Machine-learning estimates, not calculations

{"compound": "P63/mmc Be(10-10) on P63mc BeO(10-10)", "method": "estimated r2SCAN+rVV10", "remark": "this method failed a lab check: work of separation", "work of separation [J/m2]": 1.1}
{"compound": "Bi(0001)/AlN(11−20)", "method": "estimated r2SCAN+rVV10", "remark": "this method failed its lab check", "work of separation [J/m2]": 0.5}
{"compound": "K2Se3(110) on a RbTmS2(10-14) substrate", "method": "estimated r2SCAN+rVV10", "work of separation [J/m2]": 0.3}
{"compound": "YIr2(100) on a GaP(110) substrate", "method": "estimated r2SCAN+rVV10", "remark": "this method failed a lab check: work of separation", "work of separation [J/m2]": 2.4}
{"compound": "InS(010) on a Na3OCl(110) substrate", "method": "estimated r2SCAN+rVV10", "work of separation [J/m2]": 0.5}
{"compound": "Mo2N(101) on an YNiBi(110) substrate", "method": "estimated r2SCAN+rVV10", "remark": "this method failed a lab check: work of separation", "work of separation [J/m2]": 2.9}
{"compound": "SrPd2(111) on a ScAl3(100) substrate", "method": "estimated r2SCAN+rVV10", "work of separation [J/m2]": 2.3}
{"compound": "Cr3C(001) on a Ti6O(10-10) substrate", "method": "estimated r2SCAN+rVV10", "work of separation [J/m2]": 5.4}